Rough figures, taken from calculations and perturbed at random

C in Fd-3m, Sn atom occupying a C site next to a H interstitial / approximate HSE06 / binding energy with the Fermi level at the valence band's top: 1.21 eV
monoclinic ZrO2, substitutional Ga on the Zr site as a nearest neighbour of Si occupying one Zr site / approximate HSE06 (remark: the host may rearrange around Ga_Zr–Si_Zr(+1); the host may rearrange around Ga_Zr–Si_Zr(+2)) / ε(+2/+1) above the valence band maximum: 0.28 eV